{"compound": "CsNbS6", "space_group": "Cc", "method": "ML-r2SCAN+rVV10", "energy separation between the two highest valence bands [eV]": 0.01}
{"compound": "Fr4ICl3", "space_group": "P-1", "method": "ML-r2SCAN+rVV10", "energy separation between the two highest valence bands [eV]": 0.01}
{"compound": "Lu2(CN2)3", "space_group": "R-3c", "method": "ML-r²SCAN", "energy separation between the two highest valence bands [eV]": 0.00}
{"compound": "K3As", "space_group": "P6_3/mmc", "method": "ML-r2SCAN+rVV10", "energy separation between the two highest valence bands [eV]": 0.00}
{"compound": "SrY6Ge3B6O24F2", "space_group": "P3m1", "method": "ML-r²SCAN", "energy separation between the two highest valence bands [eV]": 0.00}
{"compound": "KTlH2Cl4", "space_group": "I422", "method": "ML-r2SCAN+rVV10", "energy separation between the two highest valence bands [eV]": 0.97}
{"compound": "CsYS2", "space_group": "R-3m", "method": "ML-r2SCAN+rVV10", "energy separation between the two highest valence bands [eV]": 0.00}
{"compound": "LiLu(SiO3)2", "space_group": "R-3", "method": "ML-r²SCAN", "energy separation between the two highest valence bands [eV]": 0.06}
{"compound": "KMo5S2I3Cl10", "space_group": "P2_1/c", "method": "ML-r2SCAN+U+rVV10", "energy separation between the two highest valence bands [eV]": 0.00}
{"compound": "Ca3OSe2", "space_group": "C2/c", "method": "ML-r²SCAN", "energy separation between the two highest valence bands [eV]": 0.01}
{"compound": "Rb6SmSb3", "space_group": "P2_1/m", "method": "ML-r2SCAN+rVV10", "energy separation between the two highest valence bands [eV]": 0.02}
{"compound": "La(SeO3)F", "space_group": "P21/m", "method": "ML-r²SCAN", "energy separation between the two highest valence bands [eV]": 0.01}
{"compound": "C6Br14N4O6Zn", "space_group": "P-1", "method": "ML-r2SCAN+rVV10", "energy separation between the two highest valence bands [eV]": 0.01}
{"compound": "ordered CaMg0.5Zn1.5Te1.5Se1.5", "space_group": "R3m", "method": "ML-r2SCAN+rVV10", "energy separation between the two highest valence bands [eV]": 0.00}
{"compound": "C10H16N4O7Zn", "space_group": "P-1", "method": "ML-r2SCAN+rVV10", "energy separation between the two highest valence bands [eV]": 0.05}
{"compound": "ordered K0.75Na0.25Br", "space_group": "R3", "method": "ML-r2SCAN+rVV10", "energy separation between the two highest valence bands [eV]": 0.00}